Task: estimate the ML-r²SCAN+rVV10 shifted to the HSE06 gap result for monoclinic C3H4Cl2N4O4 (Cc).
Answer: photon energy at which the direct absorption coefficient reaches 10 μm⁻¹ 3.42 eV

Q: What does ML-r2SCAN meta-GGA give for cubic C4FeHgO4 (P-43m)?
A: The mass density is 2.98 g/cm³.

Q: What does ML-r²SCAN+rVV10 give for orthorhombic AuRbTe (Pmma)?
A: The Debye characteristic temperature is 124 K.

Q: What does ML-r2SCAN meta-GGA give for SrIn3Al4 (P4/mmm)?
A: The Poisson coefficient is 0.322.

Task: estimate the ML-r2SCAN meta-GGA result for monoclinic Ca2La2O5 (C2).
Answer: F_vib including zero-point energy at 200 K 33.5 meV/atom

Task: estimate the ML-r²SCAN+U result for monoclinic Ca8KNa3O24Pu4 (P21/c).
Answer: hole DOS effective mass 7.9 m_0

Q: What does ML-r²SCAN+U and HSE06 give for monoclinic Ba4Co4O16SnZr3 (P21/c)?
A: The largest ω_LO among the polar modes is 765 cm-1.

Q: What does ML-r²SCAN+rVV10 give for RbBe2Se3 (Cmcm) (at 300 K)?
A: The C_V is 1.49 MJ/(m³ K).